Estimates, from a fitted model

# ML-estimated thermal conductivity [W/(cm K)]
ZnSiAsP: 0.12
LaZn3: 0.16
La3B5O12: 0.049
Cs2IH4: 0.010
PrLi3Sb2: 0.021
AlHS2: 0.068
In3DyCa4O10: 0.021
Zr3Fe3Sb4: 0.043